1. RhBi2 contact to AlGaSb2(001): ML-r²SCAN with HSE06 band edges (remark: this method failed a lab check) electron barrier 0.55 eV